These calculated values have been blurred a little, so none is exact

wurtzite BeO, diffusion of interstitial In, q = +3 by approximate HSE06 hybrid DFT (remark: In r2SCAN a form with the displaced host atom further from the guest, or the host further rearranged, lies up to 0.2 eV below the lowest compact form) → migration barrier (within the (0 0 1) plane) 1.8 eV
SiGe (F-43m), Ru migration by the interstitial mechanism, ordered zinc-blende, charge 0, unpaired electrons: 2 by approximate r2SCAN meta-GGA (remark: The search reached its limit of time before it had tried every likely hop, so a lower path is likelier than usual) → migration barrier (in all three dimensions) 1.3 eV
BAs (F-43m), Sb migration by the interstitial mechanism, zinc-blende, charge +1 by approximate r2SCAN meta-GGA → migration barrier (in all three dimensions) 3.27 eV
bixbyite Sc2O3, diffusion of interstitial vanadium, q = +2, unpaired electrons: 3 by approximate r2SCAN meta-GGA → migration barrier (in all three dimensions) 2.78 eV
hexagonal La2O3, diffusion of interstitial Na, q = +1 by approximate r2SCAN meta-GGA → migration barrier (within the (0 0 1) plane) 1.95 eV
SiO2 (P3221), Ag migration by the interstitial mechanism, α-quartz, charge 0, unpaired electrons: 1 by approximate r2SCAN meta-GGA (remark: The lowest form's or the saddle's largest moves, in the smaller cell and then in HSE06, add up to over 0.8 Å, so HSE06's value is less sure) → migration barrier (along [0 0 1]) 0.02 eV
4H-SiC, Si-vacancy-assisted migration of Si-site Se, q = +1, unpaired electrons: 1 by approximate r2SCAN meta-GGA → migration barrier (within the (0 0 1) plane) 5.88 eV
bulk 2H-WS2, diffusion of interstitial Mn, q = 0, unpaired electrons: 3 by approximate HSE06 hybrid DFT (remark: In r2SCAN, at the highest saddle, 1.0 electrons are in levels that lie above the host's conduction edge or under 0.15 eV below it, so they may be the host's, and the defect may not hold this charge there) → migration barrier (within the (0 0 1) plane) 0.05 eV
θ-Al2O3, diffusion of interstitial vanadium, q = +2, unpaired electrons: 3 by approximate r2SCAN meta-GGA (remark: r2SCAN's barrier changed by +0.36 eV from the smaller supercell to the larger, so it may not be converged in the cell's size; By the program's test, r2SCAN's top is a crossing of two electronic states, and not a smooth saddle) → migration barrier (along [0 1 0]) 0.91 eV
fluorite-type CaF2, diffusion of interstitial H, q = +1 by approximate r2SCAN meta-GGA → migration barrier (in all three dimensions) 0.95 eV
rhombohedral LaAlO3, diffusion of interstitial Br, q = +1 by approximate r2SCAN meta-GGA → migration barrier (in all three dimensions) 1.96 eV
rutile TiO2, Ti-vacancy-assisted migration of Ti-site Hf, q = -4 by approximate HSE06 hybrid DFT → migration barrier (along [0 0 1]) 2.44 eV
monoclinic HfO2, O-vacancy-assisted migration of O-site S, q = +2 by approximate HSE06 hybrid DFT → migration barrier (within the (1 0 0) plane) 2.85 eV
ZnTe (F-43m), Cu migration by the vacancy mechanism, zinc-blende, on Zn's site, paired with a vacancy of Zn, charge -3 by approximate HSE06 hybrid DFT (remark: The guest and the vacancy have formal charges of one sign, so they may repel, and be kept together only by the definition) → migration barrier (in all three dimensions) 0.9 eV
bixbyite In2O3, diffusion of interstitial Fe, q = +2, unpaired electrons: 4 by approximate r2SCAN meta-GGA → migration barrier (in all three dimensions) 0.57 eV
Mo (Im-3m), In migration by the vacancy mechanism, bcc, on Mo's site, paired with a vacancy of Mo by approximate r2SCAN meta-GGA → migration barrier (in all three dimensions) 2.66 eV
zinc-blende GaP, diffusion of interstitial Ti, q = +1, unpaired electrons: 3 by approximate r2SCAN meta-GGA → migration barrier (in all three dimensions) 1.84 eV
TaC (Fm-3m), Ga migration by the vacancy mechanism, rock-salt, on Ta's site, paired with a vacancy of Ta by approximate r2SCAN meta-GGA (remark: The lowest form has the vacancy as far from the guest as the definition allows, so they may repel, and be kept together only by the definition) → migration barrier (in all three dimensions) 4.82 eV
CdTe (F-43m), Ru migration by the interstitial mechanism, zinc-blende, charge 0, unpaired electrons: 2 by approximate r2SCAN meta-GGA (remark: The search reached its limit of time before it had tried every likely hop, so a lower path is likelier than usual) → migration barrier (in all three dimensions) 0.81 eV
Y3Al5O12 (Ia-3d), Ge migration by the interstitial mechanism, garnet, charge +4 by approximate r2SCAN meta-GGA (remark: r2SCAN's barrier changed by -0.59 eV from the smaller supercell to the larger, so it may not be converged in the cell's size; In r2SCAN a form with the displaced host atom further from the guest, or the host further rearranged, lies up to 0.6 eV below the lowest compact form) → migration barrier (in all three dimensions) 1.32 eV
orthorhombic YF3, diffusion of interstitial As, q = -1 by approximate r2SCAN meta-GGA → migration barrier (in all three dimensions) 1.02 eV
GaAs (F-43m), La migration by the interstitial mechanism, zinc-blende, charge +3 by approximate r2SCAN meta-GGA → migration barrier (in all three dimensions) 1 eV
ZnO (P63mc), Sc migration by the vacancy mechanism, wurtzite, on Zn's site, paired with a vacancy of Zn, charge -1 by approximate HSE06 hybrid DFT → migration barrier (within the (0 0 1) plane) 1.54 eV